Machine-learning estimates, not calculations

ML-HSE06 predicts that the S_P-Fe_i complex in zinc-blende InP (F-43m) has a fixed-charge binding energy (q = +1) of 0.06 eV.